These calculated values have been blurred a little, so none is exact.

Note on Ca on Hf's site next to W on Hf's site in monoclinic HfO2 (P21/c) (remark: the host may rearrange around Ca_Hf–W_Hf(+2)): metastable (+2/+1) double donor level below the conduction band with approximate HSE06 hybrid DFT is about 4.26 eV.
At the approximate HSE06 hybrid DFT level, the metastable (-2/-3) triple acceptor level below the conduction band for Sr on Hf's site next to interstitial Cu in monoclinic HfO2 (P21/c) (remark: the host may rearrange around Sr_Hf–Cu_i(-3)) is 0.9 eV.
The approximate HSE06 hybrid DFT prediction for the metastable (+4/+3) transition level below the conduction band of a defect pair of C replacing O and Sn replacing In in bixbyite In2O3 (No. 206) is 0.8 eV.
Estimated metastable (-1/-2) double acceptor level below the conduction band for Ge on Y's site next to Ge on Y's site in cubic Y2O3 (Ia-3) (approximate HSE06 hybrid DFT): about 1.19 eV.
